# Estimates from a network trained on simulations

When a VNi₃/silicon(111) stack is calculated with ML-r2SCAN with HSE06 band edges (remark: this method failed a lab check), the n-type barrier height is 0.57 eV. When a V₄As₃/zinc oxide (101̄0) stack is calculated with ML-r2SCAN with HSE06 band edges (remark: this method failed a lab check), the n-type barrier height is -0.10 eV. We ran ML-r2SCAN with HSE06 band edges on ZrCu5 on 3C-SiC(110) (remark: this method failed a lab check) and found that its n-type barrier height is 0.56 eV. When a Ni₃Ge/cadmium selenide (0001̄) stack is calculated with ML-r2SCAN with HSE06 band edges (remark: this method failed a lab check), the n-type barrier height is 0.11 eV. When a Fe₃Sn/4H-SiC(0001) stack is calculated with ML-r2SCAN with HSE06 band edges (remark: this method failed a lab check), the n-type barrier height is 1.14 eV. We ran ML-r2SCAN with HSE06 band edges on a HfIr₃/aluminum phosphide (001) stack (remark: this method failed a lab check) and found that its n-type barrier height is 0.61 eV. When ZrRh3 on AlGaN2(0001) is calculated with ML-r2SCAN with HSE06 band edges (remark: this method failed a lab check), the n-type barrier height is 2.15 eV. When a gadolinium hexaboride/silicon(001) stack is calculated with ML-r2SCAN with HSE06 band edges (remark: this method failed a lab check; 4f levels left out), the n-type barrier height is 0.35 eV.